Estimates, from a fitted model

For each compound: ML-estimated melting point [K]; ML-estimated Young's modulus [gigapascals]; ML-estimated volume per atom [Å³]
La3Tl5 1395 58 29.0
Pb2WS5 1124 33 24.4
Cs4Pd3Cl10 693 14 32.2
Ce3Br5 1229 32 32.4
Gd6Ni2In 1161 62 26.0
VH5 414 46 7.54
cubic BaIn3 (Pm-3m) 1049 54 30.6
YTaSe4 1545 53 24.9